# A fitted model's guesses (not calculations)

According to ML-r²SCAN, SrMg9Ir2 (I41/amd) has an ε″ (interband, 5 eV) of 3.04.
According to ML-r²SCAN, Y3Rh4Ge4 (Immm) has an ε″ (interband, 5 eV) of 7.83.
According to ML-r²SCAN, Cu5SiGa (P4/mmm) has an ε″ (interband, 5 eV) of 6.96.
According to ML-r²SCAN, SrPtZn11 (C2/m) has an ε″ (interband, 5 eV) of 4.64.
According to ML-r²SCAN, Y2Pt4CuSi3 (P-4m2) has an ε″ (interband, 5 eV) of 7.47.
At the ML-r²SCAN level, Hf3Zr2Au3 (Pmmm) shows an ε″ (interband, 5 eV) of 8.43.
At the ML-r²SCAN level, Al3Sn9IrPt40 (Immm) shows an ε″ (interband, 5 eV) of 7.49.
According to ML-r²SCAN, As3Ru5B2 (P4/mbm) has an ε″ (interband, 5 eV) of 12.8.
According to ML-r²SCAN, Ti3Mn2C3 (P2/m) has an ε″ (interband, 5 eV) of 10.3.
At the ML-r²SCAN level, Y6Mg10Mn12V3Ru3 (P1) shows an ε″ (interband, 5 eV) of 5.93.
According to ML-r²SCAN, SrPt2Zn5 (Immm) has an ε″ (interband, 5 eV) of 4.33.
According to ML-r2SCAN+rVV10, Ca6DySe8 (Fm-3m) has an ε″ (interband, 5 eV) of 4.66.
According to ML-r2SCAN+rVV10, Sr3La9Sb2As4O6 (C2/m) has an ε″ (interband, 5 eV) of 6.94.
At the ML-r²SCAN level, Ba2Mg4TaAlIrPt2 (P-6m2) shows an ε″ (interband, 5 eV) of 5.16.
At the ML-r2SCAN+rVV10 level, Ga4Sb3As (P-43m) shows an ε″ (interband, 5 eV) of 11.1.
According to ML-r²SCAN, YAl3Cu8PdRh3 (I4/mmm) has an ε″ (interband, 5 eV) of 6.61.